melt-quenched amorphous Si–Mg–O–N (33 at.% Si, 6.3 at.% Mg, 37.7 at.% O and 23.1 at.% N)
functional: ML-r²SCAN
remark: a learned potential made the glass
estimated gap with tail states: 3.50 eV